According to ML-r2SCAN+rVV10 with HSE06 band edges, S vacancy in BaAl2S4 (I422) (in the growth that favours it most) (remark: further charges may be stable) has a formation energy with Fermi level in mid gap of 1.6 eV.

According to an ML model of the study of a defect (r2SCAN, against HSE06's band edges), interstitial Au in CdC6O4N2H2 (P21/c) (remark: further charges may be stable) has a defect's formation energy in mid-gap, under the growth that favours it of 2.5 eV.

According to an ML model of the study of a defect (r2SCAN, against HSE06's band edges), a Cu_Ga center in Ba5Ga6O14 (Cmc21) (remark: further charges may be stable) has a defect's formation energy in mid-gap, under the growth that favours it of 0.8 eV.

According to ML-r2SCAN+rVV10 with HSE06 band edges, S vacancy in Mg2ZnS2Se (Cmc21) (in the growth that favours it most) (remark: further charges may be stable) has a formation energy with Fermi level in mid gap of 2.2 eV.

According to ML-r2SCAN with HSE06 band edges, an Ag_Ga center in gallium vanadate (Cmcm) (in the growth that favours it most) (remark: further charges may be stable) has a formation energy with Fermi level in mid gap of 1.9 eV.

According to ML-r2SCAN with HSE06 band edges, a La_Ba center in barium metaniobate (Pbam) (in the growth that favours it most) (remark: further charges may be stable) has a formation energy with Fermi level in mid gap of -1.4 eV.

According to ML-r2SCAN with HSE06 band edges, a Ru_Si center in osmium sesquisilicide (Pbcn) (in the growth that favours it most) (remark: further charges may be stable) has a formation energy with Fermi level in mid gap of 2.4 eV.

At the ML-r2SCAN+rVV10 with HSE06 band edges level, an O_Sb center in BiSb3Te6 (Cm) (in the growth that favours it most) (remark: further charges may be stable) shows a formation energy with Fermi level in mid gap of 1.4 eV.

According to ML-r2SCAN with HSE06 band edges, an I_Te center in Ac2Te2O7 (Fd-3m) (in the growth that favours it most) (remark: further charges may be stable) has a formation energy with Fermi level in mid gap of 0.9 eV.

At the ML-r2SCAN with HSE06 band edges level, F on O's site in Ba2TmNbO6 (Fm-3m) (in the growth that favours it most) (remark: further charges may be stable) shows a formation energy with Fermi level in mid gap of -0.9 eV.

According to ML-r2SCAN+rVV10 with HSE06 band edges, an In_Cd center in Mg2CdTe3 (Cc) (in the growth that favours it most) (remark: further charges may be stable) has a formation energy with Fermi level in mid gap of 0.2 eV.

At the ML model of the study of a defect (r2SCAN+rVV10, against HSE06's band edges) level, a Li_Cd center in CdIn2SiAs4 (I-42m) (remark: further charges may be stable) shows a defect's formation energy in mid-gap, under the growth that favours it of 0.4 eV.